A machine-learned model estimated all of the following values to approximate the stated functional; they are not calculations or measurements. Some random noise has been added.

For reference, the estimated r2SCAN+rVV10 relaxed work of separation (cost per unit area of detaching the film, with the impurity on the more favourable face) for AgMg(110) bonded to MoB(112) (α-MoB structure) with C at a coverage of 0.40 ML in between (remark: this method has passed no lab check, and failed one on pairs that react) is 2.3 J/m².
Entry for a complex of substitutional Sb on the O site and F at a site normally held by O at nearest-neighbour separation in Cu2O: estimated HSE06 pairing energy (isolated neutral defects minus neutral pair, positive if bound) = 1.85 eV.
In estimated r2SCAN, the relaxed work of separation associated with a layer of Sn(100) on a substrate of rock salt-type VN(001) with 10.6 P atoms per square nanometre sandwiched between them (remark: not checked against measurements) is about 0.6 J/m².
If you need the dopant segregation energy (positive if the dopant prefers the semiconductor interior to every interface site) for interstitial N where amorphous Al0.5Ca0.5O0.91N0.23 meets Si3Ge(001) (remark: an idealized interface; a learned potential made the glass), estimated r2SCAN gives about -2.32 eV.
For reference, the estimated r2SCAN interfacial segregation energy for an interstitial H atom at the boundary between Ge(110) and a film of Ru2Si (remark: an idealized interface) is -1.45 eV.
With estimated HSE06, the pairing energy (isolated neutral defects minus neutral pair, positive if bound) for Sn on the Si sublattice and one Ga atom in place of a host Ge atom in adjacent positions in the SiGe (F-43m) lattice is 0.06 eV.
The estimated r2SCAN result for the dopant segregation energy (positive if the dopant prefers the semiconductor interior to every interface site) of a single Hf interstitial in the interfacial region of Cd/SiGe(110) (remark: an idealized interface) is -2.1 eV.
In the estimated r2SCAN description of Rh(111) bonded to rutile-type TiO2(101) with 0.20 ML of Cl in between (remark: not checked against measurements), the separation energy per unit area (after relaxation, impurity kept on the side that minimizes the energy) is 0.07 J/m².
[estimated HSE06] The neutral complex binding energy for the B-on-Ge substitution and the Ni_Ge substitutional defect on neighbouring sites in SiGe is about -0.3 eV.
For interstitial Nb adjacent to Se at a site normally held by C in 3C-SiC (remark: all defects neutral), the estimated HSE06 pair binding energy is about -0.4 eV.
For the defect-pair binding energy (all species neutral, positive for attraction) of the 1NN complex of one Cl atom in place of a host O atom with Se substituting for O in HfSiO4 (I41/amd), estimated HSE06 yields about 0.19 eV.
The estimated r2SCAN+rVV10 result for the interfacial work of separation (both surfaces relaxed, impurity retained by the one that binds it more strongly) of Rh(111) bonded to rock salt-type LiF(001) with S at 0.64 monolayer coverage in between (remark: this method failed a lab check: a work of adhesion's change between two substrates) is 0.22 J/m2.
Estimated r2SCAN puts the work of separation (relaxed, with the impurity staying on whichever surface gives the lower energy) for a film of RuAl(110) on spinel-type MgAl2O4(001) with F at a coverage of 0.20 ML at the interface (remark: not checked against measurements) at 0.4 J/m².
